Rough figures, taken from calculations and perturbed at random.

The approximate r2SCAN+rVV10 with HSE06 band edges prediction for the Schottky barrier height for electrons of the zirconium diselenide monolayer/zinc(0001) interface (remark: this method failed a lab check: a barrier's change between two contacts, against spectra) is 0.54 eV.
The entry for a bismuth(01-12) [R-3m] contact to lutetium oxide (100) [Ia-3] (remark: this method failed a lab check: a barrier's change between two metals on one substrate) records the approximate r2SCAN+rVV10 with HSE06 band edges Schottky barrier height for electrons as 2.0 eV.
With the approximate r2SCAN+rVV10 with HSE06 band edges functional, the Schottky barrier height for electrons for silver(111)/lithium tantalate (10−10) works out to 1.29 eV.
With exchange and correlation described by approximate r2SCAN with HSE06 band edges, the Schottky barrier height for electrons for titanium monosulfide deposited on zinc oxide (10-10) (remark: this method failed its lab check) is 0.1 eV.
What does approximate r2SCAN+rVV10 with HSE06 band edges give for the Schottky barrier height for electrons of a Nb5Ge3(211) [I4/mcm] contact to MgAl2Se4(0001) [R-3m] (remark: this method failed a lab check: a barrier's change between two metals on one substrate)? 0.63 eV.
System: amorphous Ta0.8Dy0.2O2.3 on 4H-SiC (remark: a learned potential made the glass; this method failed a lab check: barrier for electrons; 4f levels left out); functional: approximate r2SCAN with hybrid band edges; CBM of the insulator relative to the semiconductor: about 0.49 eV.
What does approximate r2SCAN+rVV10 with HSE06 band edges give for the Schottky barrier height for electrons of a zirconium disilicide (001) [Cmcm] contact to neodymium niobate (010) [C2/c] (remark: this method failed a lab check: a barrier's change between two metals on one substrate; 4f levels left out)? about 0.55 eV.
